Estimates, from a fitted model

# ML-estimated static dielectric constant; ML-estimated fundamental gap [eV]
zirconium(IV) bromide | 6.0, 3.69
SrHfSi3O9 | 7.8, 6.98
MnK₂O₃ | 9, 1.58
NaSmBRhO₅ | 13, 2.33
Ba₂Nb₀.₉₇P₀.₀₃InLa₀.₀₃₆O₆.₀₅ | 31, 3.67
Nb₂MgBa₃S₉ | 34, 1.51
Mg₀.₉Zn₀.₁As₂ | 14, 1.44
Ca2CoZr2O7 | 21, 3.01
TaSmSr₂O₆ | 27, 4.44
MoCu₃Lu₄O₁₂ | 17, 2.05
AsP₃O₉ | 6.9, 5.65
NiIn₀.₅₈Cr₀.₄₂O₂ | 12, 1.45
SmTb₂LiCs₂O₆ | 17, 4.77
RuTaPrBa₄O₁₀ | 26, 1.46
SrGe₂TeP₂Se₈ | 13, 1.82
Tl6Si2O7 | 14, 2.68